Machine-learning estimates.

Task: estimate the ML-r2SCAN and HSE06 result for Cs$_{3}$Gd(CO$_{3}$)$_{3}$ (space group Ama2, orthorhombic).
Answer: high-frequency dielectric constant 2.58

Q: What does ML-r2SCAN give for CsTeC$_{3}$ (space group P2$_{1}$/c, monoclinic)?
A: The ε$_{elec}$ from r2SCAN is 5.19.

Q: What does ML-r2SCAN+U and HSE06 give for MgTi$_{2}$Mn$_{2}$WO$_{9}$ (space group R3, rhombohedral)?
A: The high-frequency dielectric constant is 5.64.

Task: estimate the ML-r2SCANh result for La$_{6}$Ge$_{4}$Mo$_{5}$P$_{10}$O$_{10}$ (space group P$\bar{1}$, triclinic).
Answer: high-frequency dielectric constant 10.1

Q: What does ML-r2SCAN give for Ag$_{2}$HgSiTe$_{2}$Se$_{2}$ (space group C2, monoclinic)?
A: The high-frequency dielectric constant is 9.9.

Task: estimate the ML-r2SCANh result for SrTaCu$_{2}$As$_{3}$ (space group P1, triclinic).
Answer: high-frequency dielectric constant 13.1

Q: What does ML-HSE06 give for Y$_{3}$BiSe$_{6}$ (space group P2$_{1}$/m, monoclinic)?
A: The high-frequency dielectric constant is 8.4.

Task: estimate the ML-r2SCAN result for Pb$_{2}$(C$_{2}$O$_{4}$)I$_{2}$ (space group C2/m, monoclinic).
Answer: high-frequency dielectric constant 4.84

Q: What does ML-HSE06 give for KLi$_{6}$TaO$_{6}$ (space group R$\bar{3}$m, rhombohedral)?
A: The high-frequency dielectric constant is 3.06.

Q: What does ML-r2SCAN give for K$_{2}$Ge$_{2}$Si$_{2}$O$_{7}$ (space group P$\bar{3}$m1, trigonal)?
A: The high-frequency dielectric constant is 2.99.

Task: estimate the ML-r2SCAN result for AgAu31S16 (space group R-3m).
Answer: ε$_{elec}$ from r2SCAN 7.28

Q: What does ML-HSE06 give for melilite-type Ca$_{2}$MgGe$_{2}$O$_{7}$?
A: The high-frequency dielectric constant is 2.81.

Q: What does ML-HSE06 give for EuCuTeClF6 (space group P1)?
A: The high-frequency dielectric constant is 3.02.

Q: What does ML-PBE0 give for Sr$_{2}$OBr$_{2}$ (space group Ibam, orthorhombic)?
A: The high-frequency dielectric constant is 3.09.

Q: What does ML-r2SCAN give for Ac2La2NbSbO10 (space group P21)?
A: The high-frequency dielectric constant is 4.51.

Q: What does ML-r2SCAN give for NaBiTeS (space group F$\bar{4}$3m, cubic)?
A: The ε$_{elec}$ from r2SCAN is 10.9.

Q: What does ML-r2SCAN give for Rb2LiBiF6 (space group Fm-3m)?
A: The ε$_{elec}$ from r2SCAN is 2.42.

Q: What does ML-r2SCAN and PBEsol give for LiGd$_{2}$CuS$_{4}$ (space group Cmcm, orthorhombic)?
A: The high-frequency dielectric constant is 7.51.

Task: estimate the ML-r2SCAN result for indium arsenate (space group I4$_{1}$/a, tetragonal).
Answer: ε$_{elec}$ from r2SCAN 4.05

Q: What does ML-r2SCAN give for TiZnIn2Pb2O8 (space group P-1)?
A: The high-frequency dielectric constant is 5.24.

Task: estimate the ML-r2SCAN result for BiBeSiBO$_{6}$ (space group Pca2$_{1}$, orthorhombic).
Answer: ε$_{elec}$ from r2SCAN 3.83

Task: estimate the ML-r2SCANh result for La$_{2}$BiOF (space group I$\bar{4}$m2, tetragonal).
Answer: high-frequency dielectric constant 9.1

Q: What does ML-r2SCAN+rVV10 and HSE06 give for K$_{2}$Li$_{12}$Te$_{7}$ (space group P$\bar{3}$, trigonal)?
A: The high-frequency dielectric constant is 4.66.

Q: What does ML-r2SCAN give for Ba$_{2}$Ca$_{8}$Mg$_{21}$Ga$_{9}$Sb$_{9}$S$_{31}$ (space group C2/m, monoclinic)?
A: The ε$_{elec}$ from r2SCAN is 6.21.

Q: What does ML-r2SCAN give for LiRaH$_{3}$ (space group Pm$\bar{3}$m, cubic)?
A: The high-frequency dielectric constant is 4.28.

Q: What does ML-r2SCAN give for ordered Hg$_{0.5}$Zn$_{0.5}$O (space group Cccm, orthorhombic)?
A: The high-frequency dielectric constant is 5.09.

Q: What does ML-HSE06, on the structure from r2SCAN+rVV10 give for RaPtS$_{2}$ (space group Cmcm, orthorhombic)?
A: The electronic contribution to the relative permittivity at the HSE06 level is 5.96.

Q: What does ML-r2SCAN give for cadmium metaarsenate (space group P$\bar{3}$1m, trigonal)?
A: The high-frequency dielectric constant is 3.75.

Q: What does ML-r2SCAN give for AlSiSe$_{2}$O$_{2}$ (space group C2/m, monoclinic)?
A: The ε$_{elec}$ from r2SCAN is 4.48.

Task: estimate the ML-HSE06 result for NaSr$_{2}$ReO$_{6}$ (space group P$\bar{1}$, triclinic).
Answer: high-frequency dielectric constant 3.77

Task: estimate the ML-HSE06 result for Ba$_{2}$BiScO$_{6}$ (space group P2$_{1}$/c, monoclinic).
Answer: high-frequency dielectric constant 4.38

Task: estimate the ML-HSE06, on the structure from r2SCANh result for Pb$_{3}$HgTi$_{4}$O$_{12}$ (space group P$\bar{1}$, triclinic).
Answer: electronic contribution to the relative permittivity at the HSE06 level 5.59